Compound & Space group & Functional & Imaginary part of the dielectric constant due to interband transitions at 2 eV \\
\hline
Hf4ZrPd & P4/mmm & ML-DFT (r2SCAN) & 21 \\
La$_{5}$P$_{2}$S$_{4}$ & R$\bar{3}$m & ML-r2SCAN+rVV10 & 1.9 \\